Properties predicted by machine learning for known or invented materials (not calculations):

1. non-crystalline Si<sub>0.84</sub>Ba<sub>0.16</sub>O<sub>0.863</sub>N<sub>0.651</sub>: ML-r2SCAN (remark: a learned potential made the glass) static dielectric constant 8.0
2. MgMn<sub>3</sub>C<sub>4</sub>O<sub>12</sub> [#155]: ML-r²SCAN+U mean electron mass 2.17 m_e
3. W<sub>2</sub>HgTi<sub>2</sub>ScN<sub>4</sub> [#187]: ML-r2SCAN shear modulus 128 GPa
4. Si3SnSe4 [C2/c], Si migration by the vacancy mechanism, charge: 2, path: the easiest: ML-HSE06 on a learned potential's paths migration barrier 0.91 eV
5. In<sub>3</sub>AgP<sub>2</sub>Se<sub>2</sub> [#115], point defect Ba<sub>Ag</sub>: ML-HSE06 (remark: further charges may be stable) transition level above valence band (+1/0) 0.94 eV
6. Lu3Ga3Ir2O12 [Ia-3d]: ML-r2SCAN shear modulus 72 GPa
7. CsNaLi6Si2O8 [C2/m], (001) surface: ML-r2SCAN surface energy 0.56 J/m2
8. (H<sub>3</sub>O)C<sub>2</sub>O<sub>2</sub>Ba<sub>3</sub>·5H<sub>2</sub>O [#2]: ML-r²SCAN+rVV10 energy of formation -1.40 eV/atom
9. Au<sub>2</sub>NiZn<sub>11</sub>Sc<sub>5</sub>Ca [#8], (010)-oriented surface: ML-r2SCAN surface energy 1.38 J/m2
10. Li<sub>5</sub>SiAs<sub>3</sub> [#14]: ML-r2SCAN shear modulus 28.2 GPa
11. Sr0.5Pb0.5ZrO3/LaSc0.75In0.25O3 on PbHfO3(001): an ML model of a dielectric-dependent hybrid with spin–orbit coupling (remark: this method failed a lab check) hole barrier from the first layer into the second 0.82 eV
12. OsMnP<sub>6</sub> [#12]: ML-r2SCAN energy of formation -0.39 eV/atom
13. CdGa2Se4 [P-42m], (110) surface: ML-r²SCAN+rVV10 surface energy 0.58 J/m2
14. Pnma LaBO3(101) on Pbca PdS2(001): ML-r²SCAN+rVV10 (remark: this method failed a lab check) work of separation 0.46 J/m²
15. Sr0.5Pb0.5Zr0.5Hf0.5O3/LaScO3 on BaHf0.25Ti0.75O3(001): an ML model of a dielectric-dependent hybrid with spin–orbit coupling (remark: this method failed a lab check) electron barrier from the first layer into the second 1.33 eV
16. Hf<sub>6</sub>BaN<sub>8</sub> [#215], (110)-oriented surface: ML-r2SCAN work function 2.18 eV
17. UAs<sub>3</sub> [#11]: ML-HSEsol predicted band gap 0.00 eV
18. AlPt<sub>2</sub>MgCa [#119]: ML-r2SCAN energy of formation -0.97 eV/atom
19. Cu2ZnGeO4 [Pc]: ML-r2SCAN (remark: without LO-TO splitting) top optical phonon 743 cm-1
20. Ru<sub>2</sub>HfSr [#225], (331)-oriented surface: ML-r2SCAN adsorption energy of H2O by r2SCAN -0.86 eV
21. non-crystalline Si<sub>0.81</sub>Zr<sub>0.12</sub>B<sub>0.07</sub>O<sub>1.454</sub>N<sub>0.341</sub>: ML-r2SCAN (remark: a learned potential made the glass) static dielectric constant 5.66
22. AuSn<sub>2</sub>Co<sub>5</sub>InO<sub>8</sub> [#28], at 300 K: ML-r²SCAN+U isotopically pure lattice thermal conductivity 5.5 W/(m K)
23. Ga(010) on NiSi(111) (MnP structure): ML-r²SCAN+rVV10 (remark: this method failed a lab check) work of separation 2.34 J/m²
24. HfRh contact on Ge(100): ML-r2SCAN interface energy 0.46 J/m²